Calculated results with some random noise added

At the approximate HSE level, a vacancy of C next to interstitial H in 3C-SiC in F-43m (remark: the atom fills the vacancy) shows a binding energy for (V_{C}–Hᵢ)[3+] formed from V_{C}[2+] + Hᵢ[1+] (positive = bound) of 1.14 eV.
At the approximate HSE level, the Sr-vacancy pair (SrHf–VO) in o-HfO₂ in Pca2₁ shows a binding energy for (Sr_{Hf}–V_{O})[0] formed from Sr_{Hf}[2−] + V_{O}[2+] (positive = bound) of 2.11 eV.
According to approximate HSE, the Ti-Zn pair (TiGa–ZnGa) in beta-Ga₂O₃ in C2/m has a binding energy for Fermi level at the host's own trapped hole's level (positive = bound) of 0.02 eV.
According to approximate HSE, the Zn-O pair (Zn_{Si}–Oᵢ) in Si has a binding energy for (Zn_{Si}–Oᵢ)[1−] formed from Zn_{Si}[1−] + Oᵢ[0] (positive = bound) of -0.39 eV.
At the approximate HSE level, the Ga-F pair (Ga_{In}–Fᵢ) in c-In₂O₃ (remark: Ga_In–F_i can rearrange into a lower defect; F_i can rearrange into a lower defect) shows a binding energy for Fermi level at the conduction band minimum (positive = bound) of 0.43 eV.
According to approximate HSE, the F-Si pair (FO–SiHf) in zircon-type HfSiO₄ has a binding energy for (F_{O}–Si_{Hf})[2+] formed from F_{O}[1+] + Si_{Hf}[1+] (positive = bound) of 0.95 eV.
According to approximate HSE, Mg on Hf's site next to N on O's site in HfZrO4 in Pc (an ordered alloy) has a binding energy for (Mg_{Hf}–N_{O})[3−] formed from Mg_{Hf}[2−] + N_{O}[1−] (positive = bound) of -0.97 eV.
According to approximate HSE, Nb on Zr's site next to interstitial F in monoclinic ZrO2 in P21/c (remark: Nb_Zr–F_i can rearrange into a lower defect; F_i can rearrange into a lower defect) has a binding energy for (Nb_{Zr}–Fᵢ)[1−] formed from Nb_{Zr}[0] + Fᵢ[1−] (positive = bound) of 0.24 eV.